Surrogate-model predictions

- monoclinic HfO2, Sn_Hf-N_i complex: ML-estimated HSE06 (remark: shallow levels aren't counted) ε(-3/-5) above the valence band maximum 5.12 eV